{"formula": "Rb2HfTe3", "sg": "P21/c", "xc": "ML-r2SCAN", "electron-polaron mass m_pol [m0]": 1.05}
{"formula": "orthorhombic SrSi₂Nd₂O₈", "sg": "Pnma, No. 62", "xc": "ML-r2SCAN", "electron-polaron mass m_pol [m0]": 2.54}
{"formula": "triclinic InAl₃Ca₄B₂O₁₃", "sg": "P1̄, No. 2", "xc": "ML-r2SCAN", "electron-polaron mass m_pol [m0]": 0.86}
{"formula": "tetragonal Ag₂ZnO₄ (silver zinc oxide)", "sg": "I4₁/a, No. 88", "xc": "ML-r2SCAN", "electron-polaron mass m_pol [m0]": 2.82}
{"formula": "BiYS3", "sg": "P21/m", "xc": "ML-r²SCAN+rVV10 and r²SCAN", "electron-polaron mass m_pol [m0]": 0.87}
{"formula": "PtNb2O4", "sg": "Pbcm", "xc": "ML-r2SCAN", "electron-polaron mass m_pol [m0]": 1.14}
{"formula": "Tb2Mg14S7O10", "sg": "Cm", "xc": "ML-r2SCAN", "electron-polaron mass m_pol [m0]": 0.77}
{"formula": "monoclinic ordered Ga₂Mo₁.₅W₁.₅O₁₂", "sg": "C2/c, No. 15", "xc": "ML-r2SCAN", "electron-polaron mass m_pol [m0]": 11.9}
{"formula": "Ra4Sc8Si7GeO32", "sg": "Pnma", "xc": "ML-r2SCAN", "electron-polaron mass m_pol [m0]": 4.8}
{"formula": "triclinic K₂Nb₃F₉ (potassium niobium fluoride)", "sg": "P1̄, No. 2", "xc": "ML-r2SCAN", "electron-polaron mass m_pol [m0]": 14.0}
{"formula": "tetragonal AgMg₂AlTe₄ (silver magnesium aluminum telluride)", "sg": "I4̄2m, No. 121", "xc": "ML-r2SCAN", "electron-polaron mass m_pol [m0]": 0.193}
{"formula": "tetragonal Hg₂Al₃BS₈", "sg": "I4/mcm, No. 140", "xc": "ML-r2SCAN", "electron-polaron mass m_pol [m0]": 0.362}
{"formula": "Sn8Se7Te", "sg": "P-1", "xc": "ML-r²SCAN+rVV10 and r²SCAN", "electron-polaron mass m_pol [m0]": 0.251}
{"formula": "triclinic Ga₂ZnSeO₃", "sg": "P1, No. 1", "xc": "ML-r2SCAN", "electron-polaron mass m_pol [m0]": 0.266}
{"formula": "monoclinic Sr₃Cu₃P₄O₁₆", "sg": "C2/c, No. 15", "xc": "ML-r2SCAN", "electron-polaron mass m_pol [m0]": 10.3}
{"formula": "Ca5(PO4)3I", "sg": "P63/m", "xc": "ML-r2SCAN", "electron-polaron mass m_pol [m0]": 0.92}
{"formula": "Na4NH", "sg": "R-3c", "xc": "ML-r2SCAN", "electron-polaron mass m_pol [m0]": 0.396}
{"formula": "monoclinic LaWN₃ (lanthanum tungsten nitride)", "sg": "P2₁/m, No. 11", "xc": "ML-r2SCAN", "electron-polaron mass m_pol [m0]": 0.91}
{"formula": "RbTi2(PO4)3", "sg": "R-3c", "xc": "ML-r2SCAN", "electron-polaron mass m_pol [m0]": 14.0}
{"formula": "monoclinic PrAlO₃ (praseodymium aluminum oxide)", "sg": "P2₁/c, No. 14", "xc": "ML-r2SCAN", "electron-polaron mass m_pol [m0]": 0.93}
{"formula": "Bi3NbO7", "sg": "P-1", "xc": "ML-r2SCAN", "electron-polaron mass m_pol [m0]": 2.64}
{"formula": "monoclinic Ti₄Sc₂GeO₁₃", "sg": "Cm, No. 8", "xc": "ML-r²SCAN+rVV10 and r²SCAN", "electron-polaron mass m_pol [m0]": 5.4}
{"formula": "orthorhombic BaCd₆O₁₇Ta₄", "sg": "Pbca, No. 61", "xc": "ML-r2SCAN", "electron-polaron mass m_pol [m0]": 0.68}
{"formula": "triclinic SnIn₂Mg₂Y₂Ba₃S₁₃", "sg": "P1, No. 1", "xc": "ML-r2SCAN", "electron-polaron mass m_pol [m0]": 1.13}
{"formula": "trigonal NaLiMgTe₂ (sodium lithium magnesium telluride)", "sg": "P3m1, No. 156", "xc": "ML-r²SCAN+rVV10 and r²SCAN", "electron-polaron mass m_pol [m0]": 0.276}
{"formula": "orthorhombic Cd₃Ta₂O₈ (cadmium tantalum oxide)", "sg": "C222₁, No. 20", "xc": "ML-r2SCAN", "electron-polaron mass m_pol [m0]": 0.58}
{"formula": "MFM-300(V(IV)) (C₁₆H₆O₁₀V₂)", "xc": "ML-r2SCAN", "electron-polaron mass m_pol [m0]": 5.0}
{"formula": "triclinic Ca₂GeO₃Cl₂", "sg": "P1̄, No. 2", "xc": "ML-r2SCAN", "electron-polaron mass m_pol [m0]": 0.84}
{"formula": "trigonal MgGa₂SnO₆ (magnesium gallium tin oxide)", "sg": "P3̄, No. 147", "xc": "ML-r2SCAN", "electron-polaron mass m_pol [m0]": 0.386}
{"formula": "LaMgTaO5", "sg": "P4/nmm", "xc": "ML-r2SCAN", "electron-polaron mass m_pol [m0]": 1.65}
{"formula": "tetragonal Bi₂GaO₄Br", "sg": "P4/mmm, No. 123", "xc": "ML-r2SCAN", "electron-polaron mass m_pol [m0]": 0.325}
{"formula": "Fr4CaZn3F12", "sg": "R-3m", "xc": "ML-r2SCAN", "electron-polaron mass m_pol [m0]": 1.02}